Surrogate-model predictions

3C-SiC, P atom occupying a Si site beside a Ga_C substitution; ML-estimated HSE06; reaction energy gain for Ga_C(-1) + P_Si(+1) → Ga_C–P_Si(0): 1.26 eV
monoclinic HfO2 (space group P21/c), nearest-neighbor pair of Ca replacing a Hf atom and C substituting for Hf; ML-HSE06; binding energy (positive if they attract) (between neutral defects): 1.67 eV
wurtzite GaN, one Mg atom in place of a host Ga atom next to an interstitial Fe atom; ML-HSE06; binding energy, neutral complex from neutral partners: 3.39 eV